ML estimates for possibly hypothetical materials (not simulated directly).

ML-r²SCAN run on Ta5Mo2 (No. 191) finished: estimated electronic band gap = 0.00 eV
ML-r²SCAN run on MgAl2SiO6 (No. 63) finished: estimated electronic band gap = 5.44 eV